Calculated results with some random noise added

Q: What does approximate r2SCAN give for interstitial B diffusion in TiN (Fm-3m) (rock-salt)?
A: The migration barrier (in all three dimensions) is 1.27 eV.